Approximate values: calculated results with some random noise added.

Here the energy change on moving the impurity from bulk germanium to the interface for Te in place of Ge or Si at the interface of Ge on Si(001) (1.69×10¹⁴ per cm²) is given by approximate HSE06 as about -0.1 eV.
As for beryllium substituting for gallium complexed with chlorine substituting for oxygen in β-gallium sesquioxide (No. 12), the association energy (positive if bound) for neutral pair from neutral constituents with approximate HSE06 comes out at about 4.74 eV.
Property: energy barrier for migration along [0 0 1]; system: vanadium hopping between interstitial positions in rutile tin(IV) oxide (triply positive, unpaired electrons: 2); approximate HSE06 value: about 0.70 eV.
Next is lanthanum substituting for zirconium complexed with titanium substituting for zirconium in monoclinic zirconium(IV) oxide (remark: the host may rearrange around La_Zr–Ti_Zr(+1)), where approximate r2SCAN puts the association energy (positive if bound) for (La(Zr)-Ti(Zr))^+ formed from La(Zr)^0 + Ti(Zr)^+ at 0.13 eV.
When the Ga impurity occupying Si site 1 in the amorphous Ti0.50Si0.50 contact film on Si (sample 6, neighbouring atoms: 2 Ti and 4 Si) is treated with approximate r2SCAN (Ansatz, on VASP's structure, k points: 4), the electron barrier height shift is about -0.02 eV.
Within approximate HSE06, the (+/−) charge transition level above the VBM for chlorine substituting for tellurium complexed with a vacant cadmium site in sphalerite-type cadmium(II) telluride comes to -0.12 eV.
Note on Ge migration by the interstitial mechanism in ZrO2 (P21/c, monoclinic, charge 0): migration barrier in the (1 0 0) plane with approximate HSE06 is about 2.38 eV.
As for the boron–vacancy pair moving on the carbon sublattice in rock-salt titanium(IV) carbide, the highest transition-state energy among solute hops with approximate r2SCAN comes out at about 1.88 eV.
Evaluating the segregation free energy at grain boundaries (ΔF_seg) for Br in Pt at 500 K with approximate r2SCAN gives about -1.05 eV.
Within approximate HSE06 + SOC, the valence band step from In0.8125Al0.1875As to GaSb for the interface of GaSb with In0.8125Al0.1875As on a (001) AlP0.25Sb0.75 substrate comes to about 0.79 eV.
For the valence band step from InAs0.4375Sb0.5625 to In0.75Al0.25Sb of In0.75Al0.25Sb/InAs0.4375Sb0.5625 on In0.75Al0.25Sb(001) (remark: a layer has next to no gap), approximate HSE06 + SOC yields about -0.1 eV.
The approximate r2SCAN functional places the monovacancy formation energy for the zirconium–vacancy pair moving on the ruthenium sublattice in hcp elemental ruthenium at 2.9 eV.
The minimum computed energy of the pair at 3.56 Å relative to the pair at its shortest separation (total charge +2) for substitutional arsenic complexed with substitutional arsenic in carbon (No. 227), according to approximate r2SCAN, is about -2.30 eV.
